Surrogate-model predictions

compound  functional  remark  work of separation [J/m2]
Pnma YAlO3(001) on F-43m ZnS(110)  ML-estimated r2SCAN+rVV10  -  1.5
Ta₂N(101̄0)/Ni₃Si(110) junction  ML-estimated r2SCAN+rVV10  -  4.4
Ni₃Sn₄(001)/BaMoO₄(001) junction  ML-estimated r2SCAN+rVV10  this method failed a lab check: work of separation  0.6
SrHg(110)/Co₃O₄(110) junction  ML-estimated r2SCAN+rVV10  this method failed a lab check: work of separation  3.2
IrAs₃(100)/Ba₂SnO₄(001) junction  ML-estimated r2SCAN+rVV10  -  0.7
SrPd₂(100)/PdSi(011) junction  ML-estimated r2SCAN+rVV10  -  2.8
TiH₂(112)/Mo₂GaC(0001) junction  ML-estimated r2SCAN+rVV10  -  3.4
Ba₃As₂O₈(011̄5)/SrMg₂Bi₂(101̄1) junction  ML-estimated r2SCAN+rVV10  -  0.8
ZrSi(010)/MgTe(101̄0) junction  ML-estimated r2SCAN+rVV10  this method failed a lab check: work of separation  0.7
I4/mmm MoSi2(001) on Pnma TiSi(001)  ML-estimated r2SCAN+rVV10  -  2.9
Pm-3m MgAg(110) on P3221 SiO2(01-11)  ML-estimated r2SCAN+rVV10  this method failed a lab check: work of separation  1.7
Zr₃AlN(001)/ZnSe(100) junction  ML-estimated r2SCAN+rVV10  this method failed a lab check: work of separation  2
I4/mmm Ca4Sb2O(001) on I-42m NiSi3P4(100)  ML-estimated r2SCAN+rVV10  -  0.6
Ir₃Si(001)/TaC(100) junction  ML-estimated r2SCAN+rVV10  -  3.8
Pnma PtSi(100) on Fm-3m Ac(100)  ML-estimated r2SCAN+rVV10  -  2.8
P3221 CaIr2P2(10-10) on P63mc CdSe(10-10)  ML-estimated r2SCAN+rVV10  -  1.2
CoSi₂(110)/ScB₁₂(100) junction  ML-estimated r2SCAN+rVV10  -  3.2
PbTe(100)/CdCl₂(0001) junction  ML-estimated r2SCAN+rVV10  -  0.2
Fm-3m ZrN(100) on Pm-3m MgPd(100)  ML-estimated r2SCAN+rVV10  -  3.1
body-centered cubic W(111)/Hf₃Si₂(111) junction  ML-estimated r2SCAN+rVV10  -  4.6
Pm-3m Ti3InN(111) on I4/mcm Nb5Si3(101)  ML-estimated r2SCAN+rVV10  -  3.9
spinel-type ZnGa₂O₄(001)/Sn(100) interface  ML-estimated r2SCAN+rVV10  this method failed a lab check: a work of adhesion's change between two substrates  0.8
rock-salt NbN(100)/MoSi₂(110) junction  ML-estimated r2SCAN+rVV10  -  2.6
cubic La₂O₃(110)/InGaP₂(100) [zincblende (110)] junction  ML-estimated r2SCAN+rVV10  -  1.4
ZrPtGe(100)/Zr₂Ni(101) junction  ML-estimated r2SCAN+rVV10  -  3.4
Pd₇Se₄(100)/Ag(111) junction  ML-estimated r2SCAN+rVV10  -  1.9
β-Co(110)/IrSi(011) junction  ML-estimated r2SCAN+rVV10  -  3.8
Ti₂C(111)/Na(111) junction  ML-estimated r2SCAN+rVV10  -  1.4
Co₂B(101)/Ca₂SiO₄(100) junction  ML-estimated r2SCAN+rVV10  this method failed a lab check: work of separation  1.2
Te(101̄0)/PbTi₃O₇(100) junction  ML-estimated r2SCAN+rVV10  -  0.3
rock salt-type HfC(001)/Bi(0001) interface  ML-estimated r2SCAN+rVV10  this method has passed no lab check, and failed one on pairs that react  0.8
HoMg(110)/Ac₂O₃(011̄1) junction  ML-estimated r2SCAN+rVV10  this method failed a lab check: work of separation  1.3